Properties predicted by machine learning for real and hypothetical materials:

With ML-DFT (r2SCAN), we obtain for Mg<sub>2</sub>Ta<sub>8</sub>In<sub>3</sub>Sb<sub>3</sub>Rh<sub>2</sub>C<sub>6</sub> (P3) a Drude plasma frequency of 3.3 eV.
With ML-DFT (r2SCAN), we obtain for MoNi<sub>4</sub> (I4/m) an estimated energy gap of 0.0 eV.
With ML-r²SCAN+rVV10 with HSE06 band edges, we obtain for the tetragonal AgYTe<sub>2</sub>(100)/rhombohedral Al<sub>2</sub>O<sub>3</sub>(10-11) interface a valence-band offset (AgYTe<sub>2</sub> minus Al<sub>2</sub>O<sub>3</sub>) of 4.2 eV.
With ML-DFT (r2SCAN), we obtain for K4Li2YAmF12 (Fm-3m) an average electron effective mass of 24 m_e.
Calculations on the AlGaSb (Al content 75%)–In<sub>0.6875</sub>Al<sub>0.25</sub>Ga<sub>0.0625</sub>As<sub>0.9375</sub>Sb<sub>0.0625</sub> heterointerface on InAs(110) with ML-HSE06+SOC (remark: this method failed a lab check) yield a valence-band offset (Al<sub>0.75</sub>Ga<sub>0.25</sub>Sb minus In<sub>0.6875</sub>Al<sub>0.25</sub>Ga<sub>0.0625</sub>As<sub>0.9375</sub>Sb<sub>0.0625</sub>) of 0.4 eV.
With ML-hybrid DFT (HSE06), we obtain for the (110) surface of Ca2SnO4 (I4/mmm) (from the bulk band edges) an E<sub>vac</sub> − E<sub>VBM</sub> of 7.0 eV.
Calculations on the neutral O vacancy (V<sub>O</sub>) in ordered HgW<sub>0.5</sub>Mo<sub>0.5</sub>O<sub>4</sub> (P1) (oxygen-rich environment) with ML-DFT (r2SCAN) yield an E<sub>form</sub> of 2.4 eV.
Calculations on a crystalline W<sub>3</sub>AlN<sub>4</sub> electrode on HfO<sub>2</sub> with ML-DFT (r2SCAN) (remark: a learned potential made the glass; this method failed a lab check) yield a gate electrode EWF of 4.2 eV.
Calculations on diffusion of interstitial O in FeMnO<sub>3</sub> (C2/c) (ion charge: -2, path: the easiest) with ML-r²SCAN+U on a learned potential's paths yield an E<sub>m</sub> of 0.7 eV.
With ML-r²SCAN+rVV10, we obtain for amorphous Ti49Y38Ba13 oxide (remark: a learned potential made the glass) an elastic modulus of 99 GPa.
Calculations on a ScNi<sub>2</sub>/4H-SiC(000-1) Schottky junction with ML-r²SCAN with HSE06 band edges (remark: this method failed a lab check) yield an E<sub>c</sub> − E<sub>F</sub> at the interface of 1.2 eV.
With ML-DFT (r2SCAN), we obtain for Al<sub>2</sub>In (2 1 1) (Fm-3m) a vacuum work function of 4.1 eV.
With ML-DFT (r2SCAN), we obtain for Sb3AsPb2O12 (P-31m) an ε(0) of 18.
With ML-r²SCAN+rVV10 with HSE06 band edges, we obtain for the tetragonal SnO(001)/cubic BeS(100) interface a valence-band offset (SnO minus BeS) of 1.3 eV.
Calculations on CuGa2I8 (P1) with ML-r²SCAN+rVV10 yield an average electron effective mass of 6 m_e.
Calculations on Nd on the Sr site (Nd<sub>Sr</sub>) in Sc<sub>2</sub>Sr<sub>2</sub>O<sub>5</sub> (Immm) with ML-hybrid DFT (HSE06) (remark: further charges may be stable; 4f levels left out) yield an ε(+1/0) − E<sub>v</sub> of 4.2 eV.
With ML-r²SCAN+rVV10, we obtain for amorphous B<sub>0.74</sub>Si<sub>0.26</sub>O<sub>1.63</sub> (remark: a learned potential made the glass) a density ρ of 2.0 g/cm³.
Calculations on the Ta(110)/BaWO<sub>4</sub>(101) interface with ML-r²SCAN+rVV10 (remark: this method failed a lab check) yield an ideal work of separation of 0.9 J/m2.
Calculations on TaHf<sub>2</sub>C (C222<sub>1</sub>) with ML-DFT (r2SCAN) yield a formation energy per atom of -0.5 eV atom⁻¹.
With ML-DFT (r2SCAN), we obtain for a neutral vacant copper site (VCu) in CuBaAsSe3 (P-3) (μ_Cu at the Cu-rich limit) an E<sub>form</sub> of 0.5 eV.
With ML-r²SCAN+rVV10, we obtain for InCdNaSb<sub>2</sub> (3 1 0) (P2/m) a vacuum work function of 4.0 eV.
Calculations on CoCaSiCl<sub>4</sub> (1 1 0) (Pnma) (from the bulk band edges) with ML-DFT (r2SCAN) yield an E<sub>vac</sub> − E<sub>VBM</sub> of 5.9 eV.
With ML-DFT (r2SCAN), we obtain for CoErC<sub>2</sub> (1 0 0) (Amm2) a surface energy of 2.0 J/m2.
With ML-r²SCAN+rVV10 with HSE06 band edges, we obtain for the Bi(0001)/Hf-terminated SrHfO<sub>3</sub>(010) interface an E<sub>c</sub> − E<sub>F</sub> at the interface of 3.1 eV.